| Compound | Theory | Remark | Density ρ [g/cm^3] |
|---|---|---|---|
| amorphous ZnHfInOx (Zn:Hf:In = 50:28:22) | ML-r²SCAN+rVV10 | a learned potential made the glass | 7.19 |